Properties predicted by machine learning for materials that may not exist (not simulated directly).

[ML-DFT-HSE06] V2KRbCs2O7(001) (C2/m, No. 12), from the bulk band edges: VBM depth below vacuum = 6.05 eV
[ML-DFT-r2SCAN] ordered K0.75Li0.25Si (Pnma, No. 62), temperature: 300: lattice contribution to the thermal conductivity at room temperature (directional average, single isotope per element, r2SCAN + BTE) = 0.56 W m⁻¹ K⁻¹
[an ML model of a learned potential] a-S0.86Si0.14: mass density (ρ) = 1.84 g/cc
[ML-DFT-r2SCAN] Mo4Hf4C7N (P6_3mc, No. 186): K0 = 304 GPa
[ML-r2SCAN+rVV10] Mo-ended MoB2(0001)–V(110) interface (remark: this method failed a lab check): W_sep = 5.58 J m⁻²
[ML-r2SCAN+rVV10] C14H12Cl2V2O2Zn (C2/c, No. 15): E_form = -0.32 eV atom⁻¹
[ML-DFT-r2SCAN] Ni6Sr8O19 (Amm2, No. 38), V_{O}× defect, O-rich: formation energy E_f = 0.41 eV
[ML-r2SCAN+rVV10] Na3Ce2ZrSe6 (C2/m): K0 = 43.8 GPa
[ML-r2SCAN+rVV10 and HSE06] AgC10N2H8F3 (P-42_1m, No. 113): optical dielectric constant = 2.72
[ML-r2SCAN with HSE06's shift] amorphous hafnium zirconium silicon oxynitride (Hf0.55Zr0.27Si0.18O0.858N0.761) (remark: a learned potential made the glass; this method failed a lab check): estimated optical band gap Eg from the Tauc plot = 3.37 eV
[ML-DFT-r2SCAN] BaNb2O6 (barium metaniobate) (Pbcn, No. 60), (010) slab: VBM depth below vacuum = 6.90 eV
[ML-DFT-HSE06] GaV4O2F16 (P2/c, No. 13): estimated VBM–CBM gap = 3.20 eV